Estimates, from a fitted model

For each compound: ML-estimated band gap [eV]; ML-estimated atomic volume Ω [Å³/atom]; ML-estimated melting point [kelvins]; ML-estimated modulus of elasticity [GPa]
Lu₀.₃₄Ho₀.₆₆VO₄: 3.7 13.1 2000 140
RuSi₀.₉Ge₀.₁: 0.33 13.0 1900 280
Al₆CdS₁₃In₂: 3.1 22 1300 59
Ce4Se3S4: 1.3 25 1800 90
CsCa₀.₉₈Tm₀.₀₂F₂.₂₅Br₀.₇₅: 8.2 23 1300 50
Sr10Ge16(B2O17)3: 5.3 12.7 1600 120
AgBa0.1Ca0.9P: 1.0 21 1500 100
GdInSe₅Zn₂: 2.1 25 1400 59
InAs₀.₉Au₀.₁: 0.66 26 970 66
Zr₀.₉₇Yb₀.₀₃S₃ (P2₁/m, No. 11): 2.0 21 1500 63
Al₀.₉Co₀.₁N: 4.3 10.6 2300 290
V5.8Ge0.2O13: 0.9 11.7 1400 140
Zn0.96Mn0.04In2Se4: 1.8 27 1300 49
SrHo₀.₉₈Y₀.₀₂CuTe₃: 1.3 29 1400 51
CuAl₀.₁₄Ga₀.₈₆Te₂: 1.4 27 1100 64
Sb7O5F11: 4.3 16.9 670 36
Cs2Nb0.92V0.08Ag2S4: 2.4 29 1200 30
In₇Ag₃S₁₂: 1.8 23 1300 51
ZnBi₀.₅As₀.₅ (P6₃mc, No. 186): 0.51 24 790 61
InBi₂ClO₄: 2.4 16.2 1300 90
Y0.92Fe0.08O1.4H0.2 (Fm-3m): 3.2 13.2 2100 160
Yb₀.₉₅Dy₀.₀₅S₆: 1.6 24 740 28
Mg0.2Mn0.8GeN2: 2.8 12.1 1700 190
Sr₅Fe₅.₉₂In₀.₀₈O₁₄: 2.1 13.1 1800 150